Values estimated by a neural network (not first-principles results):

Mg2RhSn2 (021) (C2/m, no. 12) by an ML model of the study of adsorption in HSE06 (starting from r²SCAN+rVV10's structures) => adsorption energy E_ads of CO calculated with the HSE06 hybrid functional -1.2 eV
Au6In7Rh2Zn (110) (Fd-3m, no. 227) by ML-RPBE => DFT-RPBE adsorption energy E_ads of S -0.7 eV
B4TiV (10-12) (P6/mmm, no. 191) by ML-RPBE => DFT-RPBE adsorption energy E_ads of H -0.7 eV
Au2Cu2Pd (131) (Cmc2_1, no. 36) by ML-RPBE => HCOO adsorption energy using the revised PBE functional of Hammer, Hansen and Nørskov -0.5 eV
Ge7Re3Ta3 (001) (P4_2/n, no. 86) by an ML model of the study of adsorption in HSE06+D4 (starting from r²SCAN's structures) => ΔE_ads of N (HSE06-D4) -0.9 eV
Fe2O3·5H2O (31-1) (C2, no. 5) by an ML model of the study of adsorption in HSE06+D4 (starting from r²SCAN's structures) => CH3 adsorption energy (HSE06+D4) 0.7 eV
CaHf3N (130) (Cmcm, no. 63) by an ML model of the study of adsorption in HSE06+D4 (starting from r²SCAN's structures) => H2O adsorption energy (HSE06+D4) -1.2 eV
Co5Mg6 (123) (Immm, no. 71) by ML-RPBE => DFT-RPBE adsorption energy E_ads of H -0.6 eV
Se2Ti3 (001) (I4/mmm, no. 139) by ML-DFT (r2SCAN) => DFT-r2SCAN CO adsorption energy -0.2 eV
S4SiZn2 (132) (C2, no. 5) by an ML model of the study of adsorption in HSE06 (starting from r²SCAN's structures) => adsorption energy E_ads of O at the HSE06 level 1.7 eV
Al3Pt4Sn (112) (I4/mmm, no. 139) by ML-RPBE => DFT-RPBE adsorption energy E_ads of S -0.9 eV
CaP2Zn2 (0001) (P-3m1, no. 164) by an ML model of the study of adsorption in HSE06 (starting from r²SCAN's structures) => adsorption energy E_ads of S at the HSE06 level 0.4 eV
BC2Na2 (110) (I4/mmm, no. 139) by ML-RPBE => DFT-RPBE adsorption energy E_ads of H -0.3 eV
C2MnW (10-14) (R-3m, no. 166) by ML-RPBE => DFT-RPBE adsorption energy E_ads of H -0.2 eV
B2IrMo2 (100) (Pnnm, no. 58) by ML-DFT (r2SCAN) => E_ad of H using r²SCAN -0.9 eV
MgB2C2 (Pnnm), (111) surface by ML-RPBE => DFT-RPBE adsorption energy E_ads of H -0.5 eV
Fe2Co3Ir4 (Pmn21), (010) surface by ML-RPBE => CO adsorption energy using the revised PBE functional of Hammer, Hansen and Nørskov -1.7 eV
Hf2NbC2 (P1), (110) surface by ML-DFT (r2SCAN) => E_ad of N using r²SCAN -3.2 eV
NbSn (010) (Cmcm, no. 63) by ML-RPBE => DFT-RPBE adsorption energy E_ads of N -1.4 eV
Ag2In2Pr (112) (I4/mmm, no. 139) by an ML model of the study of adsorption in HSE06+D4 (starting from r²SCAN's structures) => ΔE_ads of O (HSE06-D4) -0.8 eV
ScPd2Sn (Fm-3m), (100) surface by ML-RPBE => DFT-RPBE adsorption energy E_ads of O -1.3 eV
Hf3Sn2N2 (R-3m), (0001) surface by ML-DFT (r2SCAN) => E_ad of H using r²SCAN 0.0 eV
Mo31O48V (02-21) (R3, no. 146) by ML-DFT (r2SCAN) => DFT-r2SCAN H2O adsorption energy -1.3 eV
NbRh6In5 (Cmmm), (100) surface by an ML model of the study of adsorption in HSE06+D4 (starting from r²SCAN's structures) => ΔE_ads of O (HSE06-D4) -0.6 eV